# Predictions of a model fitted to DFT for real and hypothetical materials (not simulated directly)

ML-r²SCAN predicts that monoclinic La₁₂Pd₃₅Hf₇ [C2/m, monoclinic] has a ΔH_f of -0.86 eV per atom.

ML-HSE06+D3 predicts that tetragonal ThBa₂S₄ [I4/mmm, tetragonal] has a ΔH_f of -2.29 eV per atom.

ML-r²SCAN gives tetragonal ordered Hf₀.₅Ti₀.₅O₂ [I4₁/amd, tetragonal] a ΔH_f of -3.53 eV per atom.

ML-r²SCAN predicts that orthorhombic PbMn₄As [Cmmm, orthorhombic] has a ΔH_f of -0.10 eV per atom.

ML-r²SCAN gives hexagonal Pt₂FeY [P6₃/mmc, hexagonal] a ΔH_f of -0.83 eV per atom.

ML-r2SCAN+U+rVV10 gives trigonal nickel(II) hexachlorostannate(IV) (NiSnCl₆) [P-31c, trigonal] a ΔH_f of -1.12 eV per atom.

ML-HSE06 predicts that orthorhombic GdBaO₃ [Imma, orthorhombic] has a ΔH_f of -2.76 eV per atom.

ML-r²SCAN predicts that cubic Th₇Ge₂S₆ [Fm-3m, cubic] has a ΔH_f of -1.82 eV per atom.

ML-r²SCAN predicts that rhombohedral TaPr₂LiO₆ [R3, rhombohedral] has a ΔH_f of -3.31 eV per atom.

ML-r²SCAN gives tetragonal GaCoTi₂ [P4/mmm, tetragonal] a ΔH_f of -0.42 eV per atom.

ML-r2SCAN+rVV10 gives C27H27NO4 [P1] a ΔH_f of -0.14 eV per atom.

ML-r2SCAN+rVV10 gives monoclinic C₁₄H₉ClAs₂O₂ [P2₁, monoclinic] a ΔH_f of -0.09 eV per atom.

ML-r²SCAN predicts that tetragonal ordered Ba₀.₂₅Sr₀.₇₅Te₀.₅S₁.₅ [P-4, tetragonal] has a ΔH_f of -1.60 eV per atom.

ML-r2SCAN+rVV10 predicts that CuPdTe3 [P4/nmm] has a ΔH_f of -0.14 eV per atom.

ML-r2SCAN+rVV10 gives triclinic ScSb₃Au₂Se₃ [P1, triclinic] a ΔH_f of -0.54 eV per atom.

ML-r²SCAN predicts that NaC4 [Immm] has a ΔH_f of 0.05 eV per atom.

ML-r²SCAN gives hexagonal Sr₂C₁₂HF [P-6m2, hexagonal] a ΔH_f of -0.49 eV per atom.

ML-r²SCAN gives monoclinic MnGa₂YO [Pm, monoclinic] a ΔH_f of -1.34 eV per atom.

ML-r2SCAN+rVV10 predicts that monoclinic ordered K₂CaBr₃.₅Cl₀.₅ [Cc, monoclinic] has a ΔH_f of -2.19 eV per atom.

ML-r²SCAN gives cubic ZnPd₇ [Fm-3m, cubic] a ΔH_f of -0.17 eV per atom.

ML-r2SCAN+rVV10 predicts that orthorhombic PbCaGeCl₆ [Cmcm, orthorhombic] has a ΔH_f of -1.69 eV per atom.

ML-r2SCAN+U predicts that orthorhombic scandium orthotantalate (ScTaO₄) [Cmcm, orthorhombic] has a ΔH_f of -3.39 eV per atom.

ML-r²SCAN predicts that cubic Zn₁₂Y₄Ge [Im-3m, cubic] has a ΔH_f of -0.39 eV per atom.

ML-r²SCAN gives monoclinic Zn₂Ni₂Y [C2/m, monoclinic] a ΔH_f of -0.33 eV per atom.

ML-HSEsol predicts that monoclinic Ga₃Ti₂Zr₄O₁₅ [C2, monoclinic] has a ΔH_f of -3.02 eV per atom.

ML-r²SCAN predicts that Hf3CuAl3Si2 [P-62m] has a ΔH_f of -0.56 eV per atom.

ML-r²SCAN predicts that tetragonal AlBi₂CaO [P4/mmm, tetragonal] has a ΔH_f of -1.18 eV per atom.

ML-r²SCAN gives orthorhombic DyClF₂ [Cmcm, orthorhombic] a ΔH_f of -3.84 eV per atom.

ML-r²SCAN gives orthorhombic K₂B₂S₅ [Pnma, orthorhombic] a ΔH_f of -0.90 eV per atom.

ML-r²SCAN gives Ca2Y2Ga4Ir5Pd5 [P4/mmm] a ΔH_f of -0.70 eV per atom.

ML-r2SCAN+U gives rhombohedral Ti₃WP₆O₂₄ [R3, rhombohedral] a ΔH_f of -2.68 eV per atom.

ML-r²SCAN gives orthorhombic AlGaMgO₄ [Imma, orthorhombic] a ΔH_f of -2.82 eV per atom.